{"formula": "TiPa2O7", "sg": "Pa-3", "xc": "ML-r2SCAN", "energy separation to the next conduction band [eV]": 0.00}